At the ML-r2SCAN with HSE06 band edges level, a native oxygen interstitial in monoclinic C10H12Br4O (P2_1) (remark: further charges may be stable) shows a (0/−) charge transition level above the VBM of 2.93 eV.

At the ML-r2SCAN level, Mn3Au2Ga3 (Immm) shows a bare plasma frequency ωpl of 4.03 eV.

According to ML-r2SCAN, Se in Mo at 400 K has a ΔG_seg at grain boundaries of -1.53 eV.

According to ML-r2SCAN, amorphous SiO2/HfO2 with an oxide layer of 75% Mo and 25% Ge (remark: a learned potential made the glass; this method failed a lab check; the HfO2 is largely crystalline) has a ΔVth of -0.200 V.